Predictions of a model fitted to DFT for possibly hypothetical materials:

We ran ML-r2SCAN+rVV10 with HSE06 band edges on rock-salt LaBi(100) deposited on rhombohedral NaHF2(01-12) (remark: this method failed a lab check) and found that its electron barrier is 2.0 eV.